Neural-network predictions for possibly hypothetical materials.

ML-r2SCAN predicts that InGa2Sr3 (P-3m1, #164) has a dip position in the reflection spectrum of 544 nm.

ML-r2SCAN gives SnPt3Y (I4mm, #107) a dip position in the reflection spectrum of 607 nm.

ML-r2SCAN gives V2YSi2 (I4/mmm, #139) a dip position in the reflection spectrum of 477 nm.

ML-r2SCAN predicts that Sc3ZnGaAg4Au2 (R3m) has a dip position in the reflection spectrum of 450 nm.